ML-r2SCAN meta-GGA gives the dilute limit of Co doping in Al a heat of solution ΔH_sol from the pure element of -0.71 eV. ML-r2SCAN+rVV10 with HSE06 band edges predicts that monolayer h-BN on ZrSiS (remark: this method failed a lab check) has an n-type Schottky barrier height of 3.70 eV. ML-r2SCAN+rVV10 predicts that SnSr3BaS5 (P1, #1) (remark: without LO-TO splitting) has an ω_max(Γ) of 260 1/cm. ML-r2SCAN meta-GGA predicts that W4Ni2C (Fd-3m) has a bulk elastic modulus of 326 GPa. ML-r2SCAN with HSE06's shift gives amorphous C53Sr32Mg15 oxide (remark: a learned potential made the glass; this method failed a lab check) an estimated band gap energy by the Tauc method of 6.16 eV. ML-HSE06 hybrid DFT predicts that Ba2DyPC (P2221, #17) (remark: 4f levels left out) has an estimated band gap Eg of 0.79 eV. ML-r2SCAN meta-GGA predicts that Cr2Hf2C3 (C2/m, #12) has a bulk elastic modulus of 194 GPa. ML-r2SCAN+rVV10 gives C2H3BF4LiN (P21/c) a hole effective mass of 17.2 m₀. ML-HSE06 + SOC gives the AlGaP (Al content 6.25%)/GaAs interface, pseudomorphic on GaAs(001) (remark: this method failed a lab check) a ΔEv (Al0.0625Ga0.9375P relative to GaAs) of -0.32 eV. ML-r2SCAN meta-GGA gives the dilute limit of Zr doping in bcc Ca a heat of solution ΔH_sol from the pure element of 1.13 eV. ML-r2SCAN meta-GGA gives K2RbAsO4 (I-42m, #121) an effective mass of electrons of 0.47 m₀. ML-r2SCAN meta-GGA predicts that FeHf9YGe4 (Cmcm, #63) has a shear modulus of 69 GPa. ML-r2SCAN+rVV10 with HSE06 band edges predicts that Pm-3n Mo3Ge(100) on I-43d Bi4Si3O12(110) (remark: this method failed a lab check) has an n-type Schottky barrier height of 2.03 eV. ML-r2SCAN meta-GGA gives Si26C27P(210) (F-43m, #216) a specific surface energy of 3.30 J m⁻². ML-r2SCAN meta-GGA gives Rh2Y5Ge (I4/mcm, #140) a heat of formation of -0.74 eV atom⁻¹. ML-HSE06 hybrid DFT gives InAgRb2S4 (P-1, #2) an estimated band gap Eg of 1.96 eV.